Estimates from a network trained on simulations for materials that may not exist

Within ML-HSE06, amorphous Ge-Te-S-Ga (29 at.% Te, 14 at.% S and 13 at.% Ga, balance Ge) (remark: a learned potential made the glass) is found to have a predicted bandgap without tail states of 1.52 eV.